Surrogate-model predictions for known or invented materials (not first-principles results)

amorphous SiO2/HfO2 interface modified by an oxide layer of 75 at.% Eu and 25 at.% Ge on a cation basis | ML-r²SCAN (remark: a learned potential made the glass; this method failed a lab check; the HfO2 is largely crystalline) | ΔVth -0.363 V